Task: estimate the ML-r²SCAN+U and HSE06 result for K2MnCoF6 in P-6m2.
Answer: sub-gap reflectivity R 0.0384

Task: estimate the ML-r2SCAN result for TaZrPbN<sub>3</sub> in P2<sub>1</sub>/m.
Answer: lowest plasmon frequency 14.0 eV

Task: estimate the ML-DD-RSH-CAM result for a lithium-for-cadmium substitution (Li<sub>Cd</sub>) in InCdPSe in R3m (remark: further charges may be stable).
Answer: E<sub>CBM</sub> - E(0/-) 1.35 eV

Q: What does ML-r2SCAN give for Ca3Ac6Ag2Ge5 in P4/mmm?
A: The average imaginary part of the interband relative permittivity (800–2500 nm) is 16.6.

Task: estimate the ML-r2SCAN result for RhSc<sub>3</sub> in Immm.
Answer: ratio of absorption cross-section to particle volume for a small sphere suspended in water at wavelengths of 700 to 1350 nm 6.47 μm²/μm³

Q: What does ML-r²SCAN shifted to the HSE06 gap give for YCsO<sub>2</sub> in Cmcm?
A: The η<sub>max</sub> of an ideal 0.5 μm thick solar cell (direct transitions only) is 0.0 %.

Q: What does ML-r2SCAN give for Au<sub>4</sub>Tc<sub>3</sub>Cu<sub>5</sub>Ta<sub>7</sub> in P4/mmm?
A: The Fermi-level density of states is 0.420 per eV per atom.

Q: What does ML-r2SCAN give for Sc<sub>2</sub>YBa<sub>3</sub>O<sub>9</sub> in P-3m1?
A: The worst-axis ρ<sub>0λ</sub> is 61 ×10⁻¹⁶ Ω m².

Q: What does ML-r²SCAN+rVV10 with HSE06 band edges give for a molybdenum-for-antimony substitution (Mo<sub>Sb</sub>) in Ga<sub>2</sub>SbAs in P-4m2 (at the chemical potential limit most favorable to the defect) (remark: further charges may be stable)?
A: The defect formation energy of the -1 charge state for E<sub>F</sub> at the valence band edge is 2.60 eV.

Task: estimate the ML-r2SCAN result for Ni<sub>7</sub>SbC<sub>2</sub> in I4/mmm.
Answer: C<sub>13</sub> 162 GPa

Q: What does ML-HSE06 give for an arsenic vacancy defect (Vac<sub>As</sub>) in GaInAs<sub>2</sub> in I-42d (remark: further charges may be stable)?
A: The E<sub>CBM</sub> - E(+/0) is 0.10 eV.

Task: estimate the ML-r2SCAN result for Ba2ZrNb3N6 in C2/m.
Answer: ratio of absorption cross-section to particle volume for a small sphere suspended in water at wavelengths of 700 to 1350 nm 7.04 μm²/μm³

Q: What does ML-r²SCAN+rVV10 give for F-43m ZnTe(110) on R-3m Bi2GeTe4(0001)?
A: The shortest interatomic distance across the interface is 3.60 Å.

Q: What does ML-r2SCAN give for Zn<sub>2</sub>NiMg<sub>2</sub> in Ibam?
A: The reflectivity at 550 nm is 67.8 %.

Q: What does ML-r2SCAN give for S2IrInB in P4/mmm?
A: The electronic density of states at the Fermi level N(E<sub>F</sub>) is 0.298 per eV per atom.

Q: What does ML-r²SCAN+rVV10 give for CdGaAsS in I2<sub>1</sub>2<sub>1</sub>2<sub>1</sub>?
A: The predicted smallest direct gap is 0.96 eV.

Task: estimate the ML-r²SCAN+rVV10 with HSE06 band edges result for rhombohedral RbHoS<sub>2</sub>(0001) on quartz-type AlAsO<sub>4</sub>(0001) (remark: 4f levels left out).
Answer: E<sub>c</sub>(film) - E<sub>c</sub>(substrate) 1.42 eV

Task: estimate the ML-r²SCAN with HSE06 band edges result for interstitial hydrogen (H<sub>i</sub>) in BaSi<sub>4</sub>O<sub>9</sub> in P321 (at the chemical potential limit most favorable to the defect) (remark: further charges may be stable).
Answer: defect formation energy of the +1 charge state for E<sub>F</sub> at the valence band edge -1.76 eV

Q: What does ML-r²SCAN+rVV10 shifted to the HSE06 gap give for EuPrF<sub>6</sub> in P-6?
A: The ordinary refractive index at 589 nm is 1.55.

Task: estimate the ML-r2SCAN result for RhGa<sub>2</sub>Hf<sub>3</sub>Y<sub>3</sub> in C2/m.
Answer: interband ε<sub>2</sub> at 3 eV 11.2

Q: What does ML-r2SCAN give for W<sub>3</sub>Hf<sub>3</sub>Si<sub>2</sub>N<sub>4</sub> in P6<sub>3</sub>/mmc?
A: The mean atomic volume is 12.6 Å^3/atom.

Task: estimate the ML-r2SCAN result for Ga<sub>14</sub>ZnSi in Amm2.
Answer: mean sound velocity v<sub>m</sub> 1.76 km s⁻¹

Task: estimate the ML-r²SCAN+rVV10 shifted to the HSE06 gap result for BiZnBa<sub>2</sub>As in P2<sub>1</sub>/m.
Answer: photon energy hν at the 10 per micron onset of direct absorption 1.56 eV

Q: What does ML-r2SCAN give for MgAg3Al2 in P4/mmm?
A: The K/G is 3.09.